Rough figures, taken from calculations and perturbed at random

{"compound": "monoclinic HfO2", "system": "nearest-neighbor pair of Ta replacing a Hf atom and Mg replacing a Hf atom", "method": "approximate HSE06", "energy released by the reaction Mg_Hf(-2) + Ta_Hf(-1) → Mg_Hf–Ta_Hf(-3) [eV]": -0.47}
{"compound": "bulk 2H-WSe2", "system": "N on Se's site next to O on Se's site", "method": "approximate HSE06", "fixed-charge binding energy (q = -1) [eV]": 0.39}
{"compound": "bulk hexagonal BN", "system": "Al_B-N_B pair", "method": "approximate HSE06", "remark": "N_B(+2) may not be converged", "pair binding energy (Al_B(0) + N_B(+2) → Al_B–N_B(+2)) [eV]": 0.58}
{"compound": "cubic In2O3", "system": "nearest-neighbor pair of a Sn atom occupying an In site and Mo in place of one In atom", "method": "approximate HSE06", "+3/+2 thermodynamic level (from VBM) [eV]": 2.04}
{"compound": "monoclinic ZrO2", "system": "complex of lanthanum at a zirconium site and a vacancy on the oxygen site", "method": "approximate HSE06", "+2/+1 level, VBM-referenced [eV]": 0.45}
{"compound": "silicon", "system": "interstitial Ti with charge +1, unpaired electrons: 3", "method": "approximate HSE06", "kinetic barrier to long-range diffusion (in all three dimensions) [eV]": 1.9}
{"compound": "2H-WS2", "space_group": "P63/mmc", "system": "vacancy of S next to a vacancy of W", "method": "approximate HSE06", "remark": "a lower state of v_S–v_W(-1) may be missing", "reaction energy gain for v_S(0) + v_W(-1) → v_S–v_W(-1) [eV]": 1.86}
{"compound": "wurtzite AlN", "system": "nitrogen vacancy beside lithium replacing an aluminum atom", "method": "approximate HSE06", "position of the 0/-1 level above the VBM [eV]": 1.94}